Neural-network predictions for materials that may not exist (not simulated directly):

We ran ML-DFT-r2SCAN on hexagonal CoIn3Sc8 [P6_3mc] and found that its bulk resistivity times mean free path along the axis where the product is largest is 253 ×10⁻¹⁶ Ω m².
When orthorhombic B2CLa [Pbam] is calculated with ML-DFT-r2SCAN, the bulk resistivity times mean free path along the axis where the product is largest is 35 ×10⁻¹⁶ Ω m².
We ran ML-DFT-r2SCAN on Y3Pt12Sn [P4/mmm] and found that its bulk resistivity times mean free path along the axis where the product is largest is 24 ×10⁻¹⁶ Ω m².
We ran ML-DFT-r2SCAN on orthorhombic GaIn6Se5 [Immm] and found that its bulk resistivity times mean free path along the axis where the product is largest is 25 ×10⁻¹⁶ Ω m².
When SrWB [P-6m2] is calculated with ML-DFT-r2SCAN, the bulk resistivity times mean free path along the axis where the product is largest is 83 ×10⁻¹⁶ Ω m².
We ran ML-DFT-r2SCAN on Pd4Pt5Sb4 [I4/m] and found that its bulk resistivity times mean free path along the axis where the product is largest is 23 ×10⁻¹⁶ Ω m².
We ran ML-DFT-r2SCAN on tetragonal Au3Ba2Sn4Zn [P-4m2] and found that its bulk resistivity times mean free path along the axis where the product is largest is 34 ×10⁻¹⁶ Ω m².
We ran ML-DFT-r2SCAN on tetragonal Al2Ga2Tb [I4/mmm] and found that its bulk resistivity times mean free path along the axis where the product is largest is 14 ×10⁻¹⁶ Ω m².
When orthorhombic In2YZr [Pmmm] is calculated with ML-DFT-r2SCAN, the bulk resistivity times mean free path along the axis where the product is largest is 30 ×10⁻¹⁶ Ω m².
We ran ML-DFT-r2SCAN on Ni9CuGa2 [P4/mmm] and found that its bulk resistivity times mean free path along the axis where the product is largest is 13 ×10⁻¹⁶ Ω m².
We ran ML-DFT-r2SCAN on Sr10Mg5Ir10Pd2Au3 [Ibam] and found that its bulk resistivity times mean free path along the axis where the product is largest is 91 ×10⁻¹⁶ Ω m².
When monoclinic Au2Ca8Ga [Cm] is calculated with ML-DFT-r2SCAN, the bulk resistivity times mean free path along the axis where the product is largest is 48 ×10⁻¹⁶ Ω m².
When monoclinic Ag3CaSb2 [C2/m] is calculated with ML-r²SCAN+rVV10, the bulk resistivity times mean free path along the axis where the product is largest is 82 ×10⁻¹⁶ Ω m².
When tetragonal In12Mg4Sc6Zr [P-4m2] is calculated with ML-DFT-r2SCAN, the bulk resistivity times mean free path along the axis where the product is largest is 27 ×10⁻¹⁶ Ω m².
We ran ML-DFT-r2SCAN on monoclinic AuSe4V2 [C2/m] and found that its bulk resistivity times mean free path along the axis where the product is largest is 78 ×10⁻¹⁶ Ω m².
When orthorhombic PdRh5 [Cmmm] is calculated with ML-DFT-r2SCAN, the bulk resistivity times mean free path along the axis where the product is largest is 6 ×10⁻¹⁶ Ω m².
We ran ML-DFT-r2SCAN on tetragonal Ag2BPt8SbZn [P-4m2] and found that its bulk resistivity times mean free path along the axis where the product is largest is 23 ×10⁻¹⁶ Ω m².
When hexagonal Au15Ru12Sc4V2 [P6_3/mmc] is calculated with ML-DFT-r2SCAN, the bulk resistivity times mean free path along the axis where the product is largest is 39 ×10⁻¹⁶ Ω m².
We ran ML-DFT-r2SCAN on Sr3Y3Fe5Ge7 [Cmmm] and found that its bulk resistivity times mean free path along the axis where the product is largest is 104 ×10⁻¹⁶ Ω m².
We ran ML-DFT-r2SCAN on Mg2InSn2 [P4/mbm] and found that its bulk resistivity times mean free path along the axis where the product is largest is 16 ×10⁻¹⁶ Ω m².
When trigonal Ag3La4Pt2 [P-3m1] is calculated with ML-DFT-r2SCAN, the bulk resistivity times mean free path along the axis where the product is largest is 28 ×10⁻¹⁶ Ω m².
We ran ML-r²SCAN+rVV10 on Y5Ni2O2 [Pmma] and found that its bulk resistivity times mean free path along the axis where the product is largest is 68 ×10⁻¹⁶ Ω m².
We ran ML-DFT-r2SCAN on BaMg2Ga2Ge2 [Immm] and found that its bulk resistivity times mean free path along the axis where the product is largest is 128 ×10⁻¹⁶ Ω m².
We ran ML-DFT-r2SCAN on tetragonal Bi2Fe [I4/mcm] and found that its bulk resistivity times mean free path along the axis where the product is largest is 22 ×10⁻¹⁶ Ω m².